Machine-learning estimates, not calculations

Cu2ZnSiS4(010)/cubic CdSe(110); ML-predicted r2SCAN+rVV10; W_sep 0.6 J m-2
Pd3B(001)/LaSb(100); ML-predicted r2SCAN+rVV10; W_sep 1.9 J m-2